ML-r2SCAN predicts that Y₂FeGa₁₀ in I4/mmm has a L* value of 82.3. ML-r2SCAN predicts that LaAg10Al2 in Fmmm has a L* value of 87.4. ML-r2SCAN gives IrO₂F₂ in P4₁2₁2 a L* value of 63.6. ML-r2SCAN gives BaPd6In4 in P-6m2 a L* value of 79.3. ML-r2SCAN predicts that LaIn₂Ge in Cmcm has a L* value of 82.1. ML-r2SCAN predicts that Ag₄Ir₂Pt₇N in P1 has a L* value of 84.8. ML-r2SCAN predicts that Nb₅Fe₂C₃ in R3̄m has a L* value of 78.1. ML-r2SCAN gives LaY₂Ni₆Ge₃As₃ in P4/nmm a L* value of 73.6. ML-r2SCAN predicts that NbSe₄ in P4/mcc has a L* value of 68.5. ML-r2SCAN predicts that MgAg₃Au in C2/c has a L* value of 94.9. ML-r2SCAN predicts that SmYBi in P-62m has a L* value of 68.3. ML-r2SCAN gives In₄Ga₄BPt₆ in Pmmm a L* value of 79.4. ML-r2SCAN gives Pr₂AuIn₂ in C2/m a L* value of 74.5. ML-r2SCAN predicts that ZrCoZn in Cmcm has a L* value of 78.1. ML-r2SCAN gives Sr₂MgBe in Fm3̄m a L* value of 80.4. ML-r2SCAN predicts that Zr₅Bi₃As in P6₃/mcm has a L* value of 76.6. ML-r2SCAN predicts that V₂AuP in P4/mmm has a L* value of 78.1. ML-r2SCAN gives Sr₂Co₄InGa₃ in P4̄m2 a L* value of 80.5. ML-r2SCAN gives Mo2RhPt6 in C2/m a L* value of 87.0. ML-r2SCAN gives Sr₁₀Al₃Ga₃Re₃Ag₉ in F4̄3m a L* value of 78.5. ML-r2SCAN predicts that Ta₄Mn₁₆Zn₃Au₉ in C2/c has a L* value of 79.2. ML-r2SCAN predicts that Sr3Au7Si4 in C2/m has a L* value of 77.6. ML-r2SCAN predicts that Ti₇CrCoSi₇Ni₈ in Cmcm has a L* value of 78.3. ML-r2SCAN predicts that MgGaCoRh3 in P4/mmm has a L* value of 80.7. ML-r2SCAN predicts that Zr2AgAl3 in R-3m has a L* value of 76.4. ML-r2SCAN predicts that Y₃AsTe₂ in C2/m has a L* value of 51.0. ML-r2SCAN gives Ca₃Al₁₇Ag₁₂Ge₂Rh₂ in P4₂/mmc a L* value of 79.3. ML-r2SCAN predicts that Li6Sc6Cu3Hg3Rh8 in Pmmm has a L* value of 77.3. ML-r2SCAN predicts that PuCuPaO in P4/nmm has a L* value of 78.0. ML-r2SCAN gives ZrTi4Zn3 in P4/mmm a L* value of 79.3. ML-r2SCAN predicts that ZrVB₂ in Amm2 has a L* value of 75.8. ML-r2SCAN predicts that LaIrGe in P2₁3 has a L* value of 77.2.